Values estimated by a neural network for real and hypothetical materials (not first-principles results)

ML-r2SCAN with HSE06 band edges gives the VAu₂/ZnTe(001) interface (remark: this method failed a lab check) an electron injection barrier of 1.29 eV. ML-r2SCAN with HSE06 band edges gives the Ti₃Pd₅/BP(001) interface (remark: this method failed a lab check) an electron injection barrier of 1.14 eV. ML-r2SCAN with HSE06 band edges gives the Ti₂Ga₃/SiGe(100) interface (remark: this method failed a lab check) an electron injection barrier of 0.51 eV. ML-r2SCAN with HSE06 band edges predicts that the V₃Si/6H-SiC(0001̄) interface (remark: this method failed a lab check) has an electron injection barrier of 1.05 eV.